Machine-learning estimates, not calculations

With ML-estimated HSE06, we obtain for the B_Mg-S_O complex in rock-salt MgO a complex binding energy with E_F at the conduction band's bottom of 1.7 eV.
Calculations on the nearest-neighbour configuration of the Zn-on-Si substitution and an interstitial H atom in 3C-SiC with ML-HSE06 yield a binding energy with pair and constituents neutral of 3.46 eV.
With ML-estimated HSE06, we obtain for a complex of an Y_Hf substitution and an extra, interstitial cobalt atom in polar orthorhombic HfO2 an energy gain upon Y_Hf(-1) + Co_i(-1) → Y_Hf–Co_i(-2) of 0.14 eV.
With ML-HSE06, we obtain for a nearest-neighbor pair of C at a Te site and a B atom occupying a Cd site in zinc-blende CdTe a binding energy at E_F = mid-gap of 0.53 eV.
With estimated HSE06, we obtain for F occupying one N site as a nearest neighbour of one N atom in place of a host B atom in h-BN a binding energy (positive if they attract) (Fermi level at mid-gap) of 3.35 eV.
Calculations on a H_i interstitial beside a Ge atom occupying a Hf site in hafnon, HfSiO4 with ML-estimated HSE06 yield a binding energy (positive if they attract) (between neutral defects) of 2.11 eV.
Calculations on Ca on Zr's site next to N on O's site in zircon, ZrSiO4 with surrogate HSE06 yield a binding energy (positive if they attract) (Ca_Zr(-2) + N_O(0) → Ca_Zr–N_O(-2)) of 0.08 eV.
Calculations on an interstitial F atom immediately neighbouring Zn at a site normally held by Ga in zinc-blende GaAs with ML-HSE06 yield a binding energy (positive if they attract) (Zn_Ga(-1) + F_i(+1) → Zn_Ga–F_i(0)) of 0.43 eV.
With ML-estimated HSE06, we obtain for the Re_Si-H_i complex in zinc-blende SiGe (an ordered alloy) a binding energy (attraction positive) for Re_Si(0) + H_i(+1) → Re_Si–H_i(+1) of 1 eV.
With estimated HSE06, we obtain for a complex of Ge replacing a Si atom and a Te atom occupying an O site in Si2N2O (space group Cmc21) a binding energy for all-neutral constituents of 0.53 eV.
With ML-HSE06, we obtain for a complex of a missing zirconium atom and interstitial lithium in monoclinic ZrO2 an equilibrium binding energy at the host's own trapped hole's level of 1.72 eV.
With estimated HSE06, we obtain for a single As atom replacing N adjacent to the Ag_Al substitutional defect in wurtzite AlN (space group P63mc) a binding energy (positive if they attract) (Fermi level at the conduction band's bottom) of 0.33 eV.
Calculations on B on Ti's site next to interstitial N in rutile TiO2 with ML-HSE06 yield a binding energy of the -2 complex of 0.59 eV.
With ML-predicted HSE06, we obtain for Se on O's site next to a vacancy of Hf in HfZrO4 (space group Pc) (an ordered alloy) a binding energy associated with Se_O(+2) + v_Hf(0) → Se_O–v_Hf(+2) of 5.84 eV.
Calculations on a complex of a Fe_Ga substitution and an extra, interstitial Cr atom in wurtzite GaN with surrogate HSE06 yield a binding energy (positive if they attract) (Fe_Ga(0) + Cr_i(+3) → Fe_Ga–Cr_i(+3)) of 0.34 eV.
Calculations on the As_Ge-Na_Ge complex in germanium with surrogate HSE06 yield a pair binding energy for a Fermi level at the conduction band's bottom of 1.36 eV.
With ML-HSE06, we obtain for Cu at a site normally held by In directly beside C on the O sublattice in bixbyite In2O3 a binding energy (attraction positive) for C_O(+4) + Cu_In(-2) → C_O–Cu_In(+2) of 4.08 eV.
With ML-estimated HSE06, we obtain for one C atom in place of a host La atom adjacent to an extra O atom between lattice sites in hexagonal La2O3 a binding energy associated with C_La(+1) + O_i(0) → C_La–O_i(+1) of 0.14 eV.
Calculations on the C_O-Cd_Si complex in α-quartz SiO2 with estimated HSE06 yield a binding energy (positive if they attract) (C_O(0) + Cd_Si(-2) → C_O–Cd_Si(-2)) of 0.08 eV.
With surrogate HSE06, we obtain for a Be interstitial beside As in place of one C atom in diamond a fixed-charge binding energy for As_C(+1) + Be_i(0) → As_C–Be_i(+1) of 0.21 eV.
Calculations on one Cu atom in an interstitial position and an empty O lattice site on neighbouring sites in α-Al2O3 with estimated HSE06 yield a E_B (neutral) of 2.91 eV.
Calculations on the nearest-neighbour pair of one N atom in an interstitial position and the H interstitial in bulk 2H-MoS2 with ML-HSE06 yield a fixed-charge binding energy (q = 0) of 2.3 eV.
Calculations on a complex of interstitial Na and Co at an interstitial site at nearest-neighbour separation in silicon with ML-HSE06 yield a pair binding energy at total charge +1 of 0.11 eV.
With surrogate HSE06, we obtain for the Fe_i-Na_i pair in bixbyite Sc2O3 an energy released by the reaction Fe_i(0) + Na_i(-1) → Fe_i–Na_i(-1) of 0.68 eV.
With estimated HSE06, we obtain for Ba replacing a Ga atom paired with an O vacancy in β-Ga2O3 an energy lowering upon pairing, Ba_Ga(-1) + v_O(+2) → Ba_Ga–v_O(+1) of 2.29 eV.
Calculations on the Mg_Ca-Se_F pair in alpha-CaF2 with ML-HSE06 yield a charge-conserving binding energy for Mg_Ca(0) + Se_F(+3) → Mg_Ca–Se_F(+3) of 1.05 eV.
Calculations on a complex of arsenic on the gallium site and lithium in place of one zinc atom in InGaZnO4 (space group P2/m) (an ordered alloy) with surrogate HSE06 yield a fixed-charge binding energy for As_Ga(+2) + Li_Zn(-1) → As_Ga–Li_Zn(+1) of 0.85 eV.
With ML-HSE06, we obtain for C on the As sublattice with an extra Ni atom between lattice sites as its nearest neighbour in CuAu-I ordered InGaAs2 (space group P-4m2) (an ordered alloy) a binding energy for E_F pinned at the valence band's top of 0.8 eV.
Calculations on a nearest-neighbor pair of an extra, interstitial chlorine atom and a Be_Sn substitution in litharge-type SnO with surrogate HSE06 yield a binding energy (positive if they attract) (Fermi level at mid-gap) of 1.03 eV.
Calculations on interstitial Be next to interstitial Fe in wurtzite ZnO (space group P63mc) with ML-predicted HSE06 yield a binding energy (positive if they attract) (Fermi level at the valence band's top) of -1.8 eV.
With ML-estimated HSE06, we obtain for a nearest-neighbor pair of Hf at an Al site and a Ge_Al substitution in zinc-blende AlAs a defect-pair binding energy for Ge_Al(+1) + Hf_Al(0) + e⁻ → Ge_Al–Hf_Al(0) of 0.17 eV.
With ML-HSE06, we obtain for the Ca_La substitutional defect in the first coordination shell of one Mo atom in place of a host Al atom in rhombohedral perovskite LaAlO3 a binding energy (positive if they attract) (Ca_La(-1) + Mo_Al(+2) → Ca_La–Mo_Al(+1)) of 0.43 eV.